Machine-learning estimates, not calculations

surrogate r2SCAN+rVV10 predicts that P-3m1 CaMg2Bi2(0001) covered by P-3m1 magnesium antimonide (10-11) has an ideal work of separation (W_sep) of 0.93 J m-2.

surrogate r2SCAN+rVV10 predicts that I4/mcm dinickel boride (101) covered by Pm-3m Cu3Au(100) has an ideal work of separation (W_sep) of 3.79 J m-2.

surrogate r2SCAN+rVV10 predicts that P-1 HZO(101) [baddeleyite (-101)] covered by P4/mmm CoPt(001) (remark: this method failed a lab check: work of separation) has an ideal work of separation (W_sep) of 1.5 J m-2.

surrogate r2SCAN+rVV10 gives Pm-3m ThTe(111) on P21/c MoO2(100) an ideal work of separation (W_sep) of 2.78 J m-2.

surrogate r2SCAN+rVV10 gives P6_3/mmc chromium aluminum carbide (0001) covered by Ccce AuSn4(001) an ideal work of separation (W_sep) of 2.89 J m-2.

surrogate r2SCAN+rVV10 predicts that Pm-3m TaIr3(100) on Fm-3m Co(111) has an ideal work of separation (W_sep) of 5.25 J m-2.

surrogate r2SCAN+rVV10 gives gold(111) on corundum-structured alumina(01−12) (remark: this method failed a lab check: a work of adhesion's change between two substrates) a separation work of 0.85 J m-2.

surrogate r2SCAN+rVV10 gives P-62m palladium silicide (0001) covered by P6_3/mmc hafnium(0001) an ideal work of separation (W_sep) of 4.37 J m-2.

surrogate r2SCAN+rVV10 gives P63/mmc CuAlO2(11-20) on Fm-3m K2Te(111) an ideal work of separation (W_sep) of 0.55 J m-2.

surrogate r2SCAN+rVV10 predicts that P6_222 tantalum digermanide (10-10) covered by I4/mmm zirconium dihydride (112) has an ideal work of separation (W_sep) of 3.21 J m-2.

surrogate r2SCAN+rVV10 predicts that P63/mmc Nb4AlC3(0001) on Fm-3m RbF(100) (remark: this method failed a lab check: work of separation) has an ideal work of separation (W_sep) of 0.44 J m-2.

surrogate r2SCAN+rVV10 predicts that lithium(110) on dinickel boride (112) (remark: this method has passed no lab check, and failed one on pairs that react) has a separation work of 2.78 J m-2.

surrogate r2SCAN+rVV10 gives P6_3/mmc manganese arsenide (10-11) covered by P4/mmm FeNi(101) an ideal work of separation (W_sep) of 2.74 J m-2.

surrogate r2SCAN+rVV10 gives Fm-3m calcium sulfide (100) covered by Fm-3m Co2MnSn(110) (remark: this method failed a lab check: work of separation) an ideal work of separation (W_sep) of 0.87 J m-2.

surrogate r2SCAN+rVV10 gives Fm-3m ZrC(100) on Fm-3m YB12(100) an ideal work of separation (W_sep) of 3.04 J m-2.

surrogate r2SCAN+rVV10 gives Pnma calcium orthogermanate (100) covered by Fm-3m aluminum(111) (remark: this method failed a lab check: work of separation) an ideal work of separation (W_sep) of 0.74 J m-2.